# Surrogate-model predictions for materials that may not exist

ML-r2SCAN gives cubic InLiRb<sub>2</sub>H<sub>6</sub> (Fm-3m) a mean electron effective mass of 0.3 electron masses.
ML-r2SCAN+rVV10 with HSE06 band edges gives the ZrSiS/single-layer α-In<sub>2</sub>Se<sub>3</sub> (tetrahedral In down) contact (remark: this method failed a lab check) an electron barrier of 0.8 eV.